{"compound": "aluminum nitride/InAlN (In content 25%) on AlN(0001)", "method": "ML-HSE06+SOC", "remark": "this method failed a lab check", "ΔEc (In0.25Al0.75N relative to AlN) [eV]": -1.46}
{"compound": "InAlP (In content 56.25%)/aluminum arsenide on In0.25Ga0.75As(001)", "method": "ML-HSE06+SOC", "remark": "this method failed a lab check", "ΔEc (AlAs relative to In0.5625Al0.4375P) [eV]": -0.08}
{"compound": "magnesium sulfide/InGaAs (In content 56.25%) on InP(001)", "method": "ML-HSE06+SOC", "remark": "this method failed a lab check", "ΔEc (In0.5625Ga0.4375As relative to MgS) [eV]": -1.19}
{"compound": "AlAs/Si0.875Ge0.125 on GaAs(001)", "method": "ML-HSE06+SOC", "remark": "this method failed a lab check", "ΔEc (Si0.875Ge0.125 relative to AlAs) [eV]": -0.54}
{"compound": "aluminum antimonide/In0.4375Al0.5625As0.3125Sb0.6875 on AlP(001)", "method": "ML-HSE06+SOC", "remark": "this method failed a lab check", "ΔEc (In0.4375Al0.5625As0.3125Sb0.6875 relative to AlSb) [eV]": 0.12}
{"compound": "Hg0.0625Zn0.75Cd0.1875S0.75Te0.25/InGaAs (In content 25%) on Ge0.90625Sn0.09375(001)", "method": "ML-HSE06+SOC", "remark": "this method failed a lab check", "ΔEc (In0.25Ga0.75As relative to Hg0.0625Zn0.75Cd0.1875S0.75Te0.25) [eV]": -0.27}
{"compound": "GaAsSb (Sb content 62.5%)/GaAsP (P content 81.25%) on GaAs(001)", "method": "ML-HSE06+SOC", "remark": "this method failed a lab check", "ΔEc (GaAs0.1875P0.8125 relative to GaAs0.375Sb0.625) [eV]": -0.05}
{"compound": "In0.6875Al0.25Ga0.0625As0.5P0.5/In0.5625Al0.375Ga0.0625As on GaAs0.1875Sb0.8125(001)", "method": "ML-HSE06+SOC", "remark": "this method failed a lab check", "ΔEc (In0.5625Al0.375Ga0.0625As relative to In0.6875Al0.25Ga0.0625As0.5P0.5) [eV]": -0.06}
{"compound": "In0.1875Al0.125Ga0.6875As0.875P0.125/In0.6875Al0.3125As0.625P0.375 on InP(110)", "method": "ML-HSE06+SOC", "remark": "this method failed a lab check", "ΔEc (In0.6875Al0.3125As0.625P0.375 relative to In0.1875Al0.125Ga0.6875As0.875P0.125) [eV]": 0.29}
{"compound": "In0.875Al0.125As0.8125P0.1875/InGaSb (In content 6.25%) on InP(001)", "method": "ML-HSE06+SOC", "remark": "this method failed a lab check", "ΔEc (In0.0625Ga0.9375Sb relative to In0.875Al0.125As0.8125P0.1875) [eV]": 0.72}
{"compound": "GaAsSb (Sb content 68.75%)/HgCdSe (Hg content 6.25%) on In0.3125Al0.6875As(110)", "method": "ML-HSE06+SOC", "remark": "this method failed a lab check", "ΔEc (Hg0.0625Cd0.9375Se relative to GaAs0.3125Sb0.6875) [eV]": -0.70}
{"compound": "SiGe (Ge content 37.5%)/Si0.6875Ge0.25Sn0.0625 on Si0.21875Ge0.78125(001)", "method": "ML-HSE06+SOC", "remark": "this method failed a lab check", "ΔEc (Si0.6875Ge0.25Sn0.0625 relative to Si0.625Ge0.375) [eV]": 0.03}
{"compound": "zinc telluride/InAlP (In content 18.75%) on GaAs0.125Sb0.875(110)", "method": "ML-HSE06+SOC", "remark": "this method failed a lab check", "ΔEc (In0.1875Al0.8125P relative to ZnTe) [eV]": -0.98}
{"compound": "indium phosphide/Cd0.375Mg0.625S0.125Se0.6875Te0.1875 on InP(001)", "method": "ML-HSE06+SOC", "remark": "this method failed a lab check", "ΔEc (Cd0.375Mg0.625S0.125Se0.6875Te0.1875 relative to InP) [eV]": 0.35}
{"compound": "InGaSb (In content 18.75%)/AlAsSb (Sb content 50%) on InAs(001)", "method": "ML-HSE06+SOC", "remark": "this method failed a lab check", "ΔEc (AlAs0.5Sb0.5 relative to In0.1875Ga0.8125Sb) [eV]": 0.18}
{"compound": "In0.1875Ga0.8125As0.75P0.25/In0.25Al0.75As0.5P0.5 on GaAs0.75P0.25(001)", "method": "ML-HSE06+SOC", "remark": "this method failed a lab check", "ΔEc (In0.25Al0.75As0.5P0.5 relative to In0.1875Ga0.8125As0.75P0.25) [eV]": 0.05}